These calculated values have been blurred a little, so none is exact

When La on Hf's site next to N on O's site in monoclinic HfO2 is calculated with approximate HSE06 (remark: La_Hf–N_O(+4) may not be converged; the host may rearrange around La_Hf–N_O(+4)), the charge-conserving binding energy for La_Hf(0) + N_O(+4) → La_Hf–N_O(+4) is 0.85 eV.
When a complex of La at an Al site and La on the Al site in alpha-Al2O3 (space group R-3c) is calculated with approximate HSE06, the binding energy (positive if they attract) (La_Al(0) + La_Al(+1) → La_Al–La_Al(+1)) is 0.69 eV.